Estimates for ideal, clean interfaces

According to estimated r2SCAN+rVV10, Fm-3m Pd(100) on P63/mmc Ti3AlC2(0001) has a work of separation of 5.78 J/m².
At the estimated r2SCAN+rVV10 level, Pm-3m Ti3InN(110) on F-43m ZnTe(100) (remark: this method failed a lab check: work of separation) shows a work of separation of 2.42 J/m².
According to estimated r2SCAN+rVV10, the La(111)/N-terminated TaN(11−21) (ε-TaN structure) interface (remark: this method has passed no lab check, and failed one on pairs that react) has a work of separation of 3.06 J/m².
At the estimated r2SCAN+rVV10 level, Fd-3m Si(111) on P42/mnm FeF2(001) shows a work of separation of 1.71 J/m².
At the estimated r2SCAN+rVV10 level, hexagonal LiPd(0001) on a hexagonal NbN(10-10) substrate shows a work of separation of 2.59 J/m².
At the estimated r2SCAN+rVV10 level, Cu3Au-type NbIr3(100) on a scheelite-type CaZnF4(001) substrate (remark: this method failed a lab check: work of separation) shows a work of separation of 2.02 J/m².
At the estimated r2SCAN+rVV10 level, orthorhombic BaPd(010) on a fluorite-type DyH2(110) substrate shows a work of separation of 0.81 J/m².
According to estimated r2SCAN+rVV10, CaF2-type NiSi2(111) on a tetragonal BiOCl(001) substrate (remark: this method failed a lab check: work of separation) has a work of separation of 0.29 J/m².